{"formula": "Cs3K2RbIn2I12", "sg": "R-3, no. 148", "xc": "ML-r2SCAN+rVV10 shifted to the HSE06 gap", "double refraction for 589 nm light": 0.0112}